# Properties predicted by machine learning for possibly hypothetical materials (not first-principles results)

Compound	Symmetry	Theory	Bulk elastic modulus [GPa]
yttrium nickel gallium sulfide Y3NiGaS7	P63/m, #176	ML-r²SCAN	63
CaTiTeO6	P21/c, #14	ML-r²SCAN	111
tungsten dioxydiiodide (WO2I2)	C2/c, #15	ML-r²SCAN	27
YZrAsS	P4/nmm, #129	ML-r²SCAN	103
Ta2O3F3	Pmmm, #47	ML-r²SCAN	175
Ca7Ti7CuAu14O29	C2/c, #15	ML-r2SCAN+U	124
Be13SnTe14	C2/m	ML-r2SCAN+rVV10	51
bismuth magnesium niobium oxide BiMgNbO6	P42nm, #102	ML-r²SCAN	164
rubidium palladium hydride Rb2PdH6	Fm-3m, #225	ML-r²SCAN	13
Hf7Ni7Sb2Os7Pt10	P3m1, #156	ML-r²SCAN	235
chromium manganese ruthenium silicide CrMnRuSi	F-43m, #216	ML-r²SCAN	181
barium mercury antimonide Ba2HgSb2	Ima2, #46	ML-r2SCAN+rVV10	34
Ca-Ir-Ga compound Ca2Ir2Ga3	C2/m, #12	ML-r²SCAN	92
NaAsSe2	C2/c, #15	ML-r2SCAN+rVV10	22
Sr-Au-Ag-Zn compound SrAuAg2Zn2	P-3m1, #164	ML-r²SCAN	66
Hf-Pd-Ag compound HfPd2Ag2	Cmcm, #63	ML-GGA-PBEsol	157